Surrogate-model predictions

Calculations on F on the O sublattice adjacent to a single Ni interstitial in polar orthorhombic HfO2 in Pca21 with ML-predicted HSE06 yield a complex binding energy for total charge +2 of -0.11 eV.

With ML-predicted HSE06, we obtain for the In_Ga-Ta_Ga pair in ZB GaAs a binding energy with pair and constituents neutral of 0.06 eV.

With estimated HSE06, we obtain for the Ag_Zr-Ta_Zr pair in monoclinic ZrO2 a binding energy for Ag_Zr(+1) + Ta_Zr(+1) → Ag_Zr–Ta_Zr(+2) of -0.02 eV.

Calculations on a nearest-neighbor pair of substitutional tungsten on the silicon sublattice and substitutional barium on the silicon sublattice in 4H-SiC with ML-HSE06 yield a binding energy (positive if they attract) (Fermi level at the valence band's top) of -0.17 eV.

With ML-HSE06, we obtain for Ca on the B site next to Si on the B site in cubic BN a neutral-state association energy of 5.37 eV.

With estimated HSE06, we obtain for the nearest-neighbour configuration of an extra Mn atom between lattice sites and P on the Si sublattice in orthorhombic Si2N2O a binding energy at E_F = mid-gap of 0.2 eV.

Calculations on the F_N-Zr_Ga complex in wurtzite GaN with ML-HSE06 yield an energy gain upon F_N(0) + Zr_Ga(+1) → F_N–Zr_Ga(+1) of 0.56 eV.

Calculations on P at a site normally held by Hf as a nearest neighbour of an extra Co atom between lattice sites in HfSiO4 in I41/amd with ML-HSE06 yield a binding energy of the -2 complex of 3.17 eV.